Surrogate-model predictions

We ran estimated r2SCAN+rVV10 on TiSi2(111) [Fddd] with a hexagonal Pd2Ge(10-10) overlayer and found that its work per unit area to separate the interface into two free surfaces is 2.72 J m⁻².
We ran estimated r2SCAN+rVV10 on Fddd TiGe2(010) on Fm-3m KCl(100) (remark: this method failed a lab check: work of separation) and found that its work per unit area to separate the interface into two free surfaces is 0.31 J m⁻².
We ran estimated r2SCAN+rVV10 on orthorhombic BaPdS2(110) with a tetragonal CuInSe2(101) overlayer and found that its work per unit area to separate the interface into two free surfaces is 0.53 J m⁻².
We ran estimated r2SCAN+rVV10 on Pm-3m CuAu3(100) on R-3 In6WO12(11-20) (remark: this method failed a lab check: work of separation) and found that its work per unit area to separate the interface into two free surfaces is 1.29 J m⁻².
When cubic YIr2(100) with an orthorhombic Ru2Si(010) overlayer is calculated with estimated r2SCAN+rVV10, the work per unit area to separate the interface into two free surfaces is 3.88 J m⁻².
When orthorhombic BaTiO3(100) with a hexagonal MoN(10-10) overlayer is calculated with estimated r2SCAN+rVV10 (remark: this method failed a lab check: work of separation), the work per unit area to separate the interface into two free surfaces is 2.3 J m⁻².
We ran estimated r2SCAN+rVV10 on P4/mbm RbAlF4(100) on I4/mmm Cs2HgO2(110) and found that its work per unit area to separate the interface into two free surfaces is 0.41 J m⁻².
We ran estimated r2SCAN+rVV10 on cubic HfRu(110) with an orthorhombic PdSi(111) overlayer and found that its work per unit area to separate the interface into two free surfaces is 3.9 J m⁻².